Estimated by a model fitted to DFT

Pnma ZrPtGe(101)/Pm-3m ThRh3(111) junction / surrogate r²SCAN+rVV10 / work of separation: 3.64 J/m²
P-6m2 TaN(10-11)/I-42d CuBSe2(101) junction / surrogate r²SCAN+rVV10 (remark: this method failed a lab check: work of separation) / work of separation: 2.35 J/m²